ML-r²SCAN predicts that an amorphous SiO2/HfO2 gate stack with 75% Pa–25% Po oxide dipole layer (remark: a learned potential made the glass; this method failed a lab check; the HfO2 is largely crystalline) has a gate threshold voltage shift of -0.605 V.
ML-RPBE gives the (101) surface of orthorhombic Rh3B (Pnma, #62) a DFT (RPBE) adsorption energy for H* of -0.45 eV.
ML-r2SCAN+rVV10 with HSE06 band edges gives the Pn-3m Cu2O(110)/Pca2_1 Bi2MoO6(100) heterojunction a valence band offset (Cu2O relative to Bi2MoO6) of 2.13 eV.
ML-r2SCAN+U gives Gd2Ti3Mn3P6O28 (P-1) an electron band mass of 25.8 m_0.
ML-BEEF-vdW, on RPBE's structures predicts that the (111) surface of tetragonal Co2Al3Si (P4/nmm, #129) has an E_ads(H) from BEEF-vdW of -0.45 eV.
ML-r²SCAN gives a neutral Rh vacancy defect (Vac_Rh) in orthorhombic Rb2CoRh2S4 (Fmmm, #69) (Rh-rich regime) an E_f of 1.22 eV.
ML-r2SCAN+rVV10 predicts that glassy Si0.52Al0.48OxNy (N/(N+O) = 0.59) (remark: a learned potential made the glass) has an elastic modulus of 196 GPa.
ML-r2SCAN with hybrid band edges gives the a-Si0.8Zr0.2O2–GaN interface (remark: a learned potential made the glass; this method failed a lab check) a ΔE_c (barrier for electrons) of 3.50 eV.
ML-r2SCAN+rVV10 with HSE06 band edges gives the Fm-3m SrF2(110)/Fd-3m MgAl2O4(110) heterojunction a valence band offset (SrF2 relative to MgAl2O4) of -2.29 eV.
an ML model of a learned potential predicts that glassy Ta2O5-Al2O3-SiO2-SrO (29.5 mol% Al2O3, 12.5 mol% SiO2 and 8.9 mol% SrO, balance Ta2O5) has a dens. of 5.51 g/cc.
ML-r²SCAN gives the (021) surface of monoclinic LaPt2TaSi (Cm, #8) a work function φ of 3.46 eV.
ML-r²SCAN predicts that the (100) surface of monoclinic KO3 (potassium ozonide) (C2/c, #15) (from the bulk band edges) has a VBM depth below vacuum of 4.99 eV.